Rough figures, taken from calculations and perturbed at random

approximate HSE06 gives a nearest-neighbor S(O)–N(O) pair in monoclinic HfO2 [P2_1/c] (remark: N_O–S_O(+7) has rearranged away from the named sites; N_O–S_O(+7) may not be converged; the host may rearrange around N_O(+6); N_O(+6) may not be converged; S_O(+8) may not be converged; a level of N_O–S_O may be missing) a pair binding energy for Fermi level at the host's own trapped hole's level (isolated defects minus complex) of -2.97 eV. approximate HSE06 gives B on Si's site next to a vacancy of Si in 3C-SiC [F-43m] (remark: B_Si–v_Si(0) can rearrange into a lower defect; B_Si–v_Si can rearrange into a lower defect; v_Si can rearrange into a lower defect) a pair binding energy for (B(Si)-V(Si))[0] formed from B(Si)[0] + V(Si)[0] (isolated defects minus complex) of 0.75 eV. approximate HSE06 predicts that a nearest-neighbor Zn(Ga)–N(O) pair in beta-Ga2O3 [C2/m] has a (0/-1) CTL above the VBM of 2.05 eV. approximate HSE06 predicts that C on O's site next to N on O's site in HfZrO4 [Pc] (an ordered alloy) (remark: the host may rearrange around C_O–N_O(+7); C_O–N_O(+7) may not be converged; C_O–N_O(+5) may not be converged; a level of C_O–N_O may be missing) has a (+7/+5) CTL above the VBM of 1.42 eV. approximate HSE06 gives a nearest-neighbor In(Zn)–F(O) pair in wurtzite ZnO a (+2/0) CTL above the VBM of 2.24 eV. approximate r²SCAN gives Sn migration by the interstitial mechanism in InGaZnO4 [P2/m] (ordered crystalline, charge +4) (remark: In r2SCAN a form with the displaced host atom further from the guest, or the host further rearranged, lies up to 0.9 eV below the lowest compact form) a barrier to migration in the [0 1 0] direction of 2.2 eV. approximate HSE06 predicts that a nearest-neighbor Al(Zn)–Al(Zn) pair in zinc-blende ZnS [F-43m] has a pair binding energy for (Al(Zn)-Al(Zn))[0] formed from Al(Zn)[+1] + Al(Zn)[+1] + 2 e⁻ (isolated defects minus complex) of 0.38 eV. approximate HSE06 predicts that Mg on Ga's site next to Zn on Ga's site in zinc-blende GaAs [F-43m] has a pair binding energy for (Mg(Ga)-Zn(Ga))[-2] formed from Mg(Ga)[-1] + Zn(Ga)[-1] (isolated defects minus complex) of -0.32 eV. approximate HSE06 predicts that a nearest-neighbor Zr(Sc)–Al(Sc) pair in bixbyite Sc2O3 has a pair binding energy for (Al(Sc)-Zr(Sc))[+1] formed from Al(Sc)[0] + Zr(Sc)[+1] (isolated defects minus complex) of -0.18 eV. approximate HSE06 predicts that a nearest-neighbor H(i)–Re(W) pair in 2H-WSe2 has a (+2/+1) CTL above the VBM of 0.58 eV. approximate HSE06 predicts that a nearest-neighbor Sb(Ge)–C(Ge) pair in diamond-cubic Ge has a pair binding energy for EF at the CBM (isolated defects minus complex) of -0.13 eV. approximate HSE06 gives Nb on Ti's site next to a vacancy of Ti in anatase TiO2 [I41/amd] (remark: the host may rearrange around Nb_Ti–v_Ti(+1); the host may rearrange around v_Ti(0)) a pair binding energy for (Nb(Ti)-V(Ti))[+1] formed from Nb(Ti)[+1] + V(Ti)[0] (isolated defects minus complex) of 0.28 eV.